Surrogate-model predictions

When a film of WN(10-12) (P-6m2) on CsF(100) (Fm-3m) is calculated with ML-predicted r2SCAN+rVV10 (remark: this method failed a lab check: work of separation), the work of separation is 1 J m⁻².
We ran ML-predicted r2SCAN+rVV10 on P4/mmm TaRu(110) on P63/mmc Re(0001) and found that its work of separation is 5.4 J m⁻².
When a film of NiAl(110) (Pm-3m) on MgMoN₂(10-10) (P6₃/mmc) is calculated with ML-predicted r2SCAN+rVV10 (remark: this method failed a lab check: work of separation), the work of separation is 1.8 J m⁻².
When Fe(110) on HfO2(100) (polar orthorhombic hafnia structure) is calculated with ML-predicted r2SCAN+rVV10 (remark: this method failed a lab check: a work of adhesion's change between two substrates), the work of separation is 1.8 J m⁻².
We ran ML-predicted r2SCAN+rVV10 on a film of Co(100) (Fm-3m) on Ir₂Si(100) (Pnma) and found that its work of separation is 4 J m⁻².
When P63/mmc BaAgSb(0001) on R-3c Fe2O3(0001) is calculated with ML-predicted r2SCAN+rVV10, the work of separation is 1.5 J m⁻².
When a film of WTe₂(001) (Pmn2₁) on RbDyO₂(10-11) (R-3m) is calculated with ML-predicted r2SCAN+rVV10 (remark: this method failed a lab check: work of separation), the work of separation is 0.3 J m⁻².
We ran ML-predicted r2SCAN+rVV10 on Im-3m Ra(110) on Pnnm Zr2Se(100) and found that its work of separation is 1 J m⁻².
When Sn(100) on Re-ended ReB₂(0001) is calculated with ML-predicted r2SCAN+rVV10 (remark: this method has passed no lab check, and failed one on pairs that react), the work of separation is 3.1 J m⁻².
We ran ML-predicted r2SCAN+rVV10 on a film of KAlF₄(001) (P4/mbm) on HfO₂(010) (Pbca) and found that its work of separation is 0.3 J m⁻².
We ran ML-predicted r2SCAN+rVV10 on a film of BaMoO₃(110) (Pm-3m) on NbAs(001) (I4₁md) and found that its work of separation is 2.7 J m⁻².
We ran ML-predicted r2SCAN+rVV10 on Pm-3m Cu3Au(111) on Pm-3m VIr3(100) and found that its work of separation is 4.2 J m⁻².
When a film of TiAl(001) (P4/mmm) on HfIr₃(111) (Pm-3m) is calculated with ML-predicted r2SCAN+rVV10, the work of separation is 5.6 J m⁻².
We ran ML-predicted r2SCAN+rVV10 on a film of Au(100) (Fm-3m) on Na(100) (Im-3m) and found that its work of separation is 1.7 J m⁻².
We ran ML-predicted r2SCAN+rVV10 on a film of SrTl(111) (Pm-3m) on WS₂(0001) (P6₃/mmc) (remark: this method failed a lab check: work of separation) and found that its work of separation is 1 J m⁻².
When a film of Co₂AlSi₂(11-20) (P-3m1) on HfRu(110) (Pm-3m) is calculated with ML-predicted r2SCAN+rVV10, the work of separation is 4.4 J m⁻².